Output of a DFT surrogate for real and hypothetical materials (not simulated directly)

1. monoclinic C3 Mo2 P3 Sc4 (space group C2/c): ML-r2SCAN meta-GGA E_form -0.9 eV per atom
2. In0.75Ga0.25As0.8125Sb0.1875/AlP0.5Sb0.5 on a (110) InP substrate: ML-HSE06+SOC (remark: this method failed a lab check) Ec(AlP0.5Sb0.5) - Ec(In0.75Ga0.25As0.8125Sb0.1875) 0.7 eV
3. monoclinic Cr1 La2 O6 Y1 (space group P21/c), at 300 K: ML-r²SCAN+U isotopically pure lattice thermal conductivity 4 W/m·K
4. orthorhombic Cd1 Hg2 S3 (space group Cmc21), S antisite on the Hg site (S_Hg): ML-r²SCAN with HSE06 band edges (remark: further charges may be stable) ε(+/0) − Ev 0.6 eV
5. bilayer NbFeTe2: ML-r²SCAN+rVV10 (remark: this method failed a lab check) work of separation 0.36 J m-2
6. monoclinic S2 Sc12 Se1 Te3 (space group P21/c): ML-r2SCAN meta-GGA shear modulus 40 GPa
7. orthorhombic Al4 O7 Sn1 (space group Pmn21), vanadium atom occupying an Al lattice site: ML-HSE06 hybrid DFT (remark: further charges may be stable) ε(0/−) − Ev 4.2 eV
8. tetragonal Bi2 Ge2 Nb3 Ni4 (space group I-42m), at 300 K: ML-r2SCAN meta-GGA isotopically pure lattice thermal conductivity 8 W/m·K
9. CaAg6Sn2 (space group P-3m1), (0001) surface: ML-r²SCAN+rVV10 surface energy 0.9 J m-2
10. orthorhombic Al2 Be2 Ge1 Ni1 O8 (space group Pmc21): ML-r²SCAN+U me* 2.0 m_e
11. cubic rhodium metal (Rh) (space group Fm-3m), dilute limit of Y doping: ML-r2SCAN meta-GGA ΔH_sol (elemental solute reference) -1.1 eV
12. trigonal F6 Mg1 Ni1 Zn1 (space group P-31c), at 300 K: ML-r²SCAN+U isotopically pure lattice thermal conductivity 8 W/m·K